A fitted model's guesses for known or invented materials (not first-principles results).

Crystal; Symmetry; Functional; Electronic contribution to the dielectric constant
Ca2IrO9P2; P-1; ML-HSE; 3.33